Output of a DFT surrogate

an ML model of a dielectric-dependent hybrid+SOC run on interface of β-Ga2O3 with β-AlIn0.25Ga0.75O3 on a (−201) β-Al0.75Ga1.25O3 substrate (remark: this method failed a lab check) finished: barrier height for holes going from β-Ga2O3 to β-AlIn0.25Ga0.75O3 = 0.0 eV
ML-r2SCAN run on KBa2BiO5 in Immm, (011) surface finished: VBM depth below vacuum = 3.7 eV
ML-r2SCAN+rVV10 with HSE06 band edges run on AuIn2(111)/1L-MoSi2N4 contact (remark: this method failed a lab check) finished: n-type Schottky barrier = 0.3 eV
ML-r2SCAN+rVV10 run on (010) MgSb2Te4 surface in Pbam, no. 55 finished: surface energy γ = 0.2 J/m^2
ML-r2SCAN run on (21-30) InSiO3 surface in P-31m, no. 162 finished: surface energy γ = 1.1 J/m^2
ML-r2SCAN with HSE06 band edges run on 3C-SiC(100) with an YCu5 overlayer (remark: this method failed a lab check) finished: n-type Schottky barrier = 0.5 eV
ML-r2SCAN run on La3Sb3N in C2/m, (010) surface finished: electron work function = 3.4 eV
ML-HSE06+SOC run on In0.625Ga0.375P/In0.1875Al0.8125As on GaAs(110) (remark: this method failed a lab check) finished: barrier height for holes going from In0.625Ga0.375P to In0.1875Al0.8125As = -0.1 eV
ML-r2SCAN run on arsenic in rhodium at 500 K finished: free energy of solute segregation to grain boundaries = -0.9 eV
ML-r2SCAN+rVV10 run on (10-11) Pd2Se3 surface in P-3m1, no. 164 finished: electron work function = 5.3 eV
ML-r2SCAN run on LaZn on AlN(000-1) finished: interface energy = 1.3 J/m^2
ML-r2SCAN and r2SCAN+rVV10 run on SrAg2GeS4 in I222, no. 23 finished: static relative permittivity = 12
ML-r2SCAN with HSE06 band edges run on LiInMo3O8 in P3m1, no. 156, H interstitial (remark: further charges may be stable) finished: trap level E_t − E_v (0/-) = 2.4 eV
ML-r2SCAN with HSE06 band edges run on AlGaN2(000-1) with a Hf2Si overlayer (remark: this method failed a lab check) finished: n-type Schottky barrier = 1.5 eV
ML-r2SCAN+rVV10 run on a-Sc2O3–Nb2O5 (80 mol% Sc2O3, 20 mol% Nb2O5) (remark: a learned potential made the glass) finished: ΔE_form = -3.6 eV/atom
ML-r2SCAN+rVV10 with HSE06 band edges run on Sr(001) in contact with Y2SiO5(001) (X2 oxyorthosilicate structure) finished: n-type Schottky barrier = 1.7 eV